Values estimated by a neural network for real and hypothetical materials (not simulated directly):

| Formula | Space group | Method | Room-temperature resistivity [uOhm cm] |
|---|---|---|---|
| YbLa | Cmcm, orthorhombic | ML-r²SCAN | 50 |
| In3PtRh2Y3 | P-62m, hexagonal | ML-r²SCAN | 49 |
| SnNi7Sb2 | I4/mmm, tetragonal | ML-r²SCAN | 14.3 |
| Sn2Pd9Y | P4/mmm, tetragonal | ML-GGA-PBEsol | 20.3 |
| In2Pt3 | Pnma, orthorhombic | ML-r²SCAN | 19.2 |
| Sr5InZn5 | Imm2 | ML-r²SCAN | 67 |
| As2Pd3Se2S3 | Cm | ML-r²SCAN | 62 |
| AlTi4Fe3 | P4/mmm, tetragonal | ML-GGA-PBEsol | 28.5 |
| Ir2Ca2Si | C2/c, monoclinic | ML-r²SCAN | 55 |
| PtMnSc2C | I4/m, tetragonal | ML-r²SCAN | 48 |
| MgSmSi | Pnma, orthorhombic | ML-r²SCAN | 58 |
| Ag4As2O | C2/c, monoclinic | ML-GGA-PBEsol | 59 |